Machine-learning estimates, not calculations

low quartz (SiO2), B_Si-Na_Si pair by estimated HSE06 -> binding energy in the neutral charge state 2.49 eV